{"formula": "a-Hf0.79Ta0.16Al0.05O2.055", "xc": "ML-r2SCAN+rVV10", "remark": "a learned potential made the glass", "Young's modulus [GPa]": 143}
{"formula": "a-Ti0.6Sc0.4O1.8", "xc": "ML-r2SCAN+rVV10", "remark": "a learned potential made the glass", "Young's modulus [GPa]": 130}
{"formula": "a-Ge20S19Se61", "xc": "ML-r2SCAN+rVV10", "remark": "a learned potential made the glass", "Young's modulus [GPa]": 12}
{"formula": "Al18Fe82 metallic glass", "xc": "ML-r2SCAN", "remark": "a learned potential made the glass; the modulus is about 15% above a fully relaxed glass's", "Young's modulus [GPa]": 142}
{"formula": "a-Ag21Ge38Te41", "xc": "ML-r2SCAN+rVV10", "remark": "a learned potential made the glass", "Young's modulus [GPa]": 38}
{"formula": "a-Ge24P21S31Sb24", "xc": "ML-r2SCAN+rVV10", "remark": "a learned potential made the glass", "Young's modulus [GPa]": 33}
{"formula": "amorphous Zr82Ti18 oxide", "xc": "ML-r2SCAN+rVV10", "remark": "a learned potential made the glass", "Young's modulus [GPa]": 139}
{"formula": "a-N0.43C0.33Si0.13B0.11 (2.898 g/cc)", "xc": "ML-r2SCAN+rVV10", "remark": "a learned potential made the glass", "Young's modulus [GPa]": 314}
{"formula": "amorphous Mo54Zn18Bi16Si12 oxide", "xc": "ML-r2SCAN+rVV10", "remark": "a learned potential made the glass", "Young's modulus [GPa]": 47}
{"formula": "a-Ge14In23Si63", "xc": "ML-r2SCAN+rVV10", "remark": "a learned potential made the glass", "Young's modulus [GPa]": 83}
{"formula": "a-Hf0.82Si0.13Al0.05O1.975", "xc": "ML-r2SCAN+rVV10", "remark": "a learned potential made the glass", "Young's modulus [GPa]": 139}
{"formula": "a-Al0.54Si0.33La0.13O1.665", "xc": "ML-r2SCAN+rVV10", "remark": "a learned potential made the glass", "Young's modulus [GPa]": 99}
{"formula": "a-Hf0.57Zn0.23Mg0.2O1.57", "xc": "ML-r2SCAN+rVV10", "remark": "a learned potential made the glass", "Young's modulus [GPa]": 134}
{"formula": "amorphous Sb10As12Hf78", "xc": "ML-r2SCAN+rVV10", "remark": "a learned potential made the glass", "Young's modulus [GPa]": 109}
{"formula": "a-Y0.57Sr0.43O1.285", "xc": "ML-r2SCAN+rVV10", "remark": "a learned potential made the glass", "Young's modulus [GPa]": 76}
{"formula": "a-Hf0.7Zr0.18Si0.12O2", "xc": "ML-r2SCAN+rVV10", "remark": "a learned potential made the glass", "Young's modulus [GPa]": 138}